Note: every value here is a machine-learned estimate of the named method's result; none was calculated or measured. Some random noise has been added.

The value we adopt for the estimated HSE06 binding energy (neutral pair from neutral constituents, positive means attraction) of the complex formed by substitutional Ta and a Fe interstitial in Si-I is 2.06 eV.
According to estimated HSE06, the binding energy (positive means attraction) for neutral pair from neutral constituents for a lithium substitutional next to palladium at an interstitial site in diamond-cubic germanium equals 2.0 eV.
Going by estimated HSE06, the interstitial detachment energy (cost of moving the added interstitial far from the cluster, all species neutral) for the BeV cluster in diamond-cubic germanium after capturing an interstitial Cl atom should be about 3.2 eV.
With the estimated HSE06 functional, the pairing energy (positive if bound) for neutral defects for an iron–hafnium defect pair (Feᵢ–Hf_Si) in zinc-blende Si₀.₅Ge₀.₅ (ordered alloy phase) works out to 0.8 eV.
The value we adopt for the estimated HSE06 attachment energy (one extra neutral interstitial joining a neutral cluster, positive if bound) of an extra vanadium atom between lattice sites trapped by a vacancy with three Bi on neighbouring lattice sites in diamond-cubic Ge is 1.28 eV.
